Crystal & Space group & Case & Method & Ionization potential (IP) [eV] \\
\hline
(10$\bar{1}$2)-oriented TiSiO$_4$ surface & P3m1 & from the bulk band edges & ML-hybrid DFT (HSE06) & 9.24 \\
Ba$_2$Ru$_3$O$_{12}$ (barium ruthenium oxide) & C2/c & (100)-oriented surface, from the bulk band edges & ML-hybrid DFT (HSE06) & 6.51 \\